Properties predicted by machine learning for materials that may not exist (not calculations):

Y3BiO6 (Pm) by ML-r2SCAN+rVV10 -> conduction-band effective mass 1.09 m₀
ZnSiAsP (#9) by ML-DFT-r2SCAN -> electronic dielectric permittivity ε_el (r2SCAN meta-GGA) 10.1